crystal, functional, remark, predicted Eg excluding tail states [eV]
"non-crystalline Ge–Sb–Te–Se (21 at.% Ge, 21 at.% Sb, 9 at.% Te and 49 at.% Se)", ML-HSE, a learned potential made the glass, 1.8